| formula | symmetry | functional | Pugh ratio (K/G) |
|---|---|---|---|
| Ca3YMg4Zr4 | Amm2 | ML-r2SCAN | 1.80 |